ML-r2SCAN+rVV10 with HSE06 band edges predicts that Mg$_{2}$NF(101) on a LaOS(111) substrate has a valence-band offset (Mg$_{2}$NF minus LaOS) of -0.57 eV. ML-r2SCAN+rVV10 with HSE06 band edges predicts that RbO(001) on a HfSiO$_{4}$(100) substrate has a valence-band offset (RbO minus HfSiO$_{4}$) of 5.69 eV.